Estimates, from a fitted model

For each compound: ML-estimated formation enthalpy [eV per atom]; ML-estimated volume per atom [Å³]; ML-estimated Debye temperature [K]
F$_3$P: -2.4 17.53 160
LaGeB3: -0.59 13.34 549
AgLaK$_2$Cl$_6$: -2.1 29.0 180
Co$_6$LaCa$_4$PO$_{17}$: -2.3 10.51 539
MnAs$_2$: -0.27 17.56 352
rhombohedral Sb$_2$Te$_{2.3}$S$_{0.7}$ (R$\bar{3}$m, rhombohedral): -0.16 30.2 174
Pt$_2$Li$_7$: -0.38 14.20 255
ReW2Cl12: -0.9 25.4 152